At the ML-DFT (r2SCAN) level, NaRa2O (Cmme, no. 67) shows a phonon-limited resistivity at 300 K of 27.5 μΩ cm.

At the ML-HSE06 + SOC level, Si0.0625Ge0.9375/Ge on AlAs0.75Sb0.25(001) (remark: this method failed a lab check) shows an electron barrier from the first layer into the second of 0.00 eV.

At the ML-DFT (r2SCAN) level, NaRh5V2O12 (Pn-3, no. 201) shows a formation energy of -1.53 eV/atom.

At the ML-r2SCAN+rVV10 level, an In3AsSe6(010) slab (Pm, no. 6) shows a surface energy of 0.44 J/m2.